A fitted model's guesses for real and hypothetical materials (not first-principles results).

Nitrogen at the selenium position (N<sub>Se</sub>) in magnesium selenide in Pnma was studied in an ML model of the study of a defect (r²SCAN+rVV10, against HSE06's band edges) (remark: further charges may be stable), where its energy of formation of the defect with the Fermi energy at the gap centre, in the growth limit that favours it equals 1.44 eV.
Magnesium at the cadmium position (Mg<sub>Cd</sub>) in wurtz-stannite CdAg<sub>2</sub>SiS<sub>4</sub> (in the growth environment that most promotes this defect) was studied in ML-r²SCAN with HSE06 band edges (remark: further charges may be stable), where its defect formation energy at mid-gap equals 0.02 eV.
Within ML-r²SCAN+rVV10 with HSE06 band edges, Sb on Se's site in InSe in R3m (in the growth that favours it most) (remark: further charges may be stable) is found to have a defect formation energy at mid-gap of 0.90 eV.
Within ML-r²SCAN with HSE06 band edges, vanadium at the germanium position in GaBa<sub>2</sub>GeF<sub>11</sub> in P2/m (in the growth environment that most promotes this defect) (remark: further charges may be stable) is found to have a defect formation energy at mid-gap of -0.09 eV.
Within an ML model of the study of a defect (r²SCAN, against HSE06's band edges), a hydrogen interstitial (H<sub>i</sub>) in barium orthostannate in P2<sub>1</sub>/m (remark: further charges may be stable) is found to have an energy of formation of the defect with the Fermi energy at the gap centre, in the growth limit that favours it of 0.16 eV.
Within ML-r²SCAN with HSE06 band edges, fluorine at the oxygen position (F<sub>O</sub>) in hafnium titanate in P-1 (in the growth environment that most promotes this defect) (remark: further charges may be stable) is found to have a defect formation energy at mid-gap of -1.10 eV.
Within ML-r²SCAN with HSE06 band edges, a sodium interstitial (Na<sub>i</sub>) in orthorhombic tungsten trioxide in Pbcn (in the growth environment that most promotes this defect) (remark: further charges may be stable) is found to have a defect formation energy at mid-gap of -0.97 eV.
Manganese at the bismuth position (Mn<sub>Bi</sub>) in Bi<sub>2</sub>Te<sub>2</sub>Se in R-3m (in the growth environment that most promotes this defect) was studied in ML-r²SCAN+rVV10 with HSE06 band edges (remark: further charges may be stable), where its defect formation energy at mid-gap equals 0.41 eV.
Within an ML model of the study of a defect (r²SCAN, against HSE06's band edges), gold at the copper position (Au<sub>Cu</sub>) in copper zinc germanium sulfide in I-42m (remark: further charges may be stable) is found to have an energy of formation of the defect with the Fermi energy at the gap centre, in the growth limit that favours it of 0.62 eV.
Within an ML model of the study of a defect (r²SCAN, against HSE06's band edges), a sulfur interstitial (S<sub>i</sub>) in niobium pentoxide in C2/c (remark: further charges may be stable) is found to have an energy of formation of the defect with the Fermi energy at the gap centre, in the growth limit that favours it of -0.18 eV.
Within an ML model of the study of a defect (r²SCAN+rVV10, against HSE06's band edges), an aluminum interstitial (Al<sub>i</sub>) in SrBaSiO<sub>4</sub> in P2<sub>1</sub>/m (remark: further charges may be stable) is found to have an energy of formation of the defect with the Fermi energy at the gap centre, in the growth limit that favours it of 2.14 eV.
Cl on O's site in BaGeO3 in P212121 (in the growth that favours it most) was studied in ML-r²SCAN with HSE06 band edges (remark: further charges may be stable), where its defect formation energy at mid-gap equals 1.25 eV.
Chlorine at the oxygen position (Cl<sub>O</sub>) in SnTiCa<sub>2</sub>Si<sub>2</sub>O<sub>10</sub> in P-1 (in the growth environment that most promotes this defect) was studied in ML-r²SCAN with HSE06 band edges (remark: further charges may be stable), where its defect formation energy at mid-gap equals 1.01 eV.
A sulfur interstitial (S<sub>i</sub>) in ZnMg<sub>3</sub>O<sub>4</sub> in I4/mmm was studied in an ML model of the study of a defect (r²SCAN, against HSE06's band edges, with one trapped carrier's self-interaction removed) (remark: further charges may be stable), where its energy of formation of the defect with the Fermi energy at the gap centre, in the growth limit that favours it equals 6.64 eV.
Within an ML model of the study of a defect (r²SCAN, against HSE06's band edges), tellurium at the oxygen position (Te<sub>O</sub>) in C<sub>17</sub>H<sub>13</sub>N<sub>3</sub>O<sub>2</sub>S in P-1 (remark: further charges may be stable) is found to have an energy of formation of the defect with the Fermi energy at the gap centre, in the growth limit that favours it of 1.36 eV.
A silicon-site vacancy (V<sub>Si</sub>) in Ge<sub>9</sub>Si in Imm2 (in the growth environment that most promotes this defect) was studied in ML-r²SCAN with HSE06 band edges (remark: further charges may be stable), where its defect formation energy at mid-gap equals 2.43 eV.
Interstitial H in Sr2P7I in P213 was studied in an ML model of the study of a defect (r²SCAN, against HSE06's band edges) (remark: further charges may be stable), where its energy of formation of the defect with the Fermi energy at the gap centre, in the growth limit that favours it equals 1.41 eV.
Within ML-r²SCAN with HSE06 band edges, bromine at the sulfur position (Br<sub>S</sub>) in Zn<sub>4</sub>OS<sub>3</sub> in I-43m (in the growth environment that most promotes this defect) (remark: further charges may be stable) is found to have a defect formation energy at mid-gap of -0.26 eV.
Within ML-r²SCAN with HSE06 band edges, Zr on Y's site in Ba2Y(CO3)2F3 in Pbcn (in the growth that favours it most) (remark: further charges may be stable) is found to have a defect formation energy at mid-gap of 0.64 eV.
Within ML-r²SCAN with HSE06 band edges, a nickel interstitial (Ni<sub>i</sub>) in Cr<sub>2</sub>SrO<sub>4</sub> in Pnma (in the growth environment that most promotes this defect) (remark: further charges may be stable) is found to have a defect formation energy at mid-gap of 4.58 eV.
The zirconium self-interstitial (Zr<sub>i</sub>) in ZrHf<sub>2</sub>S<sub>6</sub> in C2/m (in the growth environment that most promotes this defect) was studied in ML-r²SCAN+rVV10 with HSE06 band edges (remark: further charges may be stable), where its defect formation energy at mid-gap equals -1.55 eV.
Within ML-r²SCAN+rVV10 with HSE06 band edges, Ge vacancy in Ag2MgGeSe4 in Pc (in the growth that favours it most) (remark: further charges may be stable) is found to have a defect formation energy at mid-gap of 2.26 eV.
Within ML-r²SCAN with HSE06 band edges, a hydrogen interstitial (H<sub>i</sub>) in AlInN<sub>2</sub> in Pmc2<sub>1</sub> (in the growth environment that most promotes this defect) (remark: further charges may be stable) is found to have a defect formation energy at mid-gap of 0.84 eV.
Within ML-r²SCAN with HSE06 band edges, an oxygen-site vacancy (V<sub>O</sub>) in Y<sub>2</sub>SrSi<sub>2</sub>O<sub>7</sub>F<sub>2</sub> in P-1 (in the growth environment that most promotes this defect) (remark: further charges may be stable) is found to have a defect formation energy at mid-gap of 1.13 eV.